Estimated by a model fitted to DFT

Within ML-estimated HSE06, a nearest-neighbor pair of Sc on the Si site and a Ge atom occupying a Si site in 3C-SiC in F-43m (remark: shallow levels aren't counted) is found to have a position of the 0/-1 level above the VBM of 0.47 eV.